According to an ML model of the study of a defect (r2SCAN, against HSE06's band edges, with one trapped carrier's self-interaction removed), substitutional Li on the Zn site in orthorhombic CdZn4Se4S (Imm2, no. 44) (remark: further charges may be stable) has a defect's formation energy in mid-gap, under the growth that favours it of 0.0 eV.
According to ML-r2SCAN+rVV10 with HSE06 band edges, substitutional Li on the Ca site in cubic calcium selenide (CaSe) (Fm-3m, no. 225) (in the growth regime where the defect forms most readily) (remark: further charges may be stable) has a formation energy with Fermi level in mid gap of 0.0 eV.
According to an ML model of the study of a defect (r2SCAN, against HSE06's band edges), Zn on Ti's site in Pb4TiO6 (Cc) (remark: further charges may be stable) has a defect's formation energy in mid-gap, under the growth that favours it of 0.4 eV.
According to ML-r2SCAN with HSE06 band edges, substitutional O on the F site in cubic calcium nitride fluoride (Ca2NF) (Fd-3m, no. 227) (in the growth regime where the defect forms most readily) (remark: further charges may be stable) has a formation energy with Fermi level in mid gap of 0.1 eV.
At the ML model of the study of a defect (r2SCAN+rVV10, against HSE06's band edges) level, a Cl-site vacancy in monoclinic Sr4WN4Cl2 (P2_1/m, no. 11) (remark: further charges may be stable) shows a defect's formation energy in mid-gap, under the growth that favours it of 0.4 eV.
According to ML-r2SCAN with HSE06 band edges, the O self-interstitial in orthorhombic beryllium tungstate (BeWO4) (Aem2, no. 39) (in the growth regime where the defect forms most readily) (remark: further charges may be stable) has a formation energy with Fermi level in mid gap of 2.6 eV.
At the ML model of the study of a defect (r2SCAN, against HSE06's band edges) level, substitutional Co on the Al site in tetragonal Al2SiS (I-42d, no. 122) (remark: further charges may be stable) shows a defect's formation energy in mid-gap, under the growth that favours it of 3.2 eV.
According to ML-r2SCAN with HSE06 band edges, substitutional N on the O site in tetragonal barium tungstate (BaWO4) (I4_1/a, no. 88) (in the growth regime where the defect forms most readily) (remark: further charges may be stable) has a formation energy with Fermi level in mid gap of 2.1 eV.
At the ML-r2SCAN+rVV10 with HSE06 band edges level, H in an interstitial position in rhombohedral BiInSe3 (R3m, no. 160) (in the growth regime where the defect forms most readily) (remark: further charges may be stable) shows a formation energy with Fermi level in mid gap of 1.1 eV.
According to ML-r2SCAN+rVV10 with HSE06 band edges, Ge on Cd's site in CdGe2Br6 (C2/m) (in the growth that favours it most) (remark: further charges may be stable) has a formation energy with Fermi level in mid gap of 0.1 eV.
According to ML-r2SCAN with HSE06 band edges, Te on Ge's site in Fr2GeTe3O12 (R-3m) (in the growth that favours it most) (remark: further charges may be stable) has a formation energy with Fermi level in mid gap of -1.1 eV.
At the ML-r2SCAN with HSE06 band edges level, substitutional C on the Sb site in tetragonal Hf2Pd2AlSb (I-42d, no. 122) (in the growth regime where the defect forms most readily) (remark: further charges may be stable) shows a formation energy with Fermi level in mid gap of 5.9 eV.
According to ML-r2SCAN+rVV10 with HSE06 band edges, substitutional vanadium on the Sn site in tetragonal Ag2ZnSnTe4 (I-4, no. 82) (in the growth regime where the defect forms most readily) (remark: further charges may be stable) has a formation energy with Fermi level in mid gap of 1.0 eV.
According to ML-r2SCAN+rVV10 with HSE06 band edges, C vacancy in BaCSiS4 (P21/m) (in the growth that favours it most) (remark: further charges may be stable) has a formation energy with Fermi level in mid gap of 1.0 eV.
At the ML-r2SCAN with HSE06 band edges level, substitutional Sb on the Sn site in pabstite (BaSnSi3O9) (in the growth regime where the defect forms most readily) (remark: further charges may be stable) shows a formation energy with Fermi level in mid gap of -0.4 eV.
According to an ML model of the study of a defect (r2SCAN, against HSE06's band edges), substitutional Zn on the B site in orthorhombic magnesium heptaboride (MgB7) (Imma, no. 74) (remark: further charges may be stable) has a defect's formation energy in mid-gap, under the growth that favours it of 3.9 eV.
At the ML-r2SCAN with HSE06 band edges level, a Rh-site vacancy in triclinic RhSnF6 (P-1, no. 2) (in the growth regime where the defect forms most readily) (remark: further charges may be stable) shows a formation energy with Fermi level in mid gap of 1.0 eV.
According to ML-r2SCAN with HSE06 band edges, P in an interstitial position in tetragonal copper aluminum sulfide (CuAlS2) (I-42d, no. 122) (in the growth regime where the defect forms most readily) (remark: further charges may be stable) has a formation energy with Fermi level in mid gap of 3.5 eV.
At the ML-r2SCAN with HSE06 band edges level, a vanadium-on-La antisite defect in orthorhombic LaV3O6 (C222_1, no. 20) (in the growth regime where the defect forms most readily) (remark: further charges may be stable) shows a formation energy with Fermi level in mid gap of 1.8 eV.
At the ML-r2SCAN with HSE06 band edges level, Gd on Ti's site in MgTiN2 (R-3m) (in the growth that favours it most) (remark: further charges may be stable) shows a formation energy with Fermi level in mid gap of 2.4 eV.
At the ML model of the study of a defect (r2SCAN+rVV10, against HSE06's band edges) level, Sn on In's site in Ra4In2Te2Se5 (P4/mbm) (remark: further charges may be stable) shows a defect's formation energy in mid-gap, under the growth that favours it of 0.4 eV.
According to an ML model of the study of a defect (r2SCAN+rVV10, against HSE06's band edges, with one trapped carrier's self-interaction removed), substitutional S on the P site in orthorhombic InAlP2 (Pna2_1, no. 33) (remark: further charges may be stable) has a defect's formation energy in mid-gap, under the growth that favours it of 0.5 eV.
According to ML-r2SCAN with HSE06 band edges, a P-on-K antisite defect in monoclinic K4In3GaP4 (Pm, no. 6) (in the growth regime where the defect forms most readily) (remark: further charges may be stable) has a formation energy with Fermi level in mid gap of 1.7 eV.
According to ML-r2SCAN with HSE06 band edges, S vacancy in K3VO3S (P21/m) (in the growth that favours it most) (remark: further charges may be stable) has a formation energy with Fermi level in mid gap of 1.0 eV.